Predictions of a model fitted to DFT for known or invented materials.

CaCeRb$_{2}$S$_{4}$ [P2/m] was studied in ML-HSE06, where its predicted bandgap equals 2.22 eV.

Within ML-r²SCAN+rVV10, Ti$_{78}$N$_{22}$ glass (at.%, ρ = 2.250 g/cm³) (remark: a learned potential made the glass) is found to have a Young's modulus of 151 GPa.

Pt(111) on La2SiO5(100) (X1 oxyorthosilicate structure) was studied in ML-r²SCAN+rVV10 with HSE06 band edges, where its φ$_{Bn}$ equals 3.73 eV.

Within ML-r²SCAN+rVV10, ordered Ge$_{0.0625}$Si$_{0.9375}$C [Pmm2] is found to have an enthalpy of formation of -0.26 eV atom⁻¹.